Estimates from a network trained on simulations

Task: estimate the ML-r²SCAN+rVV10 result for Ta$_2$Tl$_4$Se$_{11}$ (space group No. 2).
Answer: predicted VBM–CBM gap 1.15 eV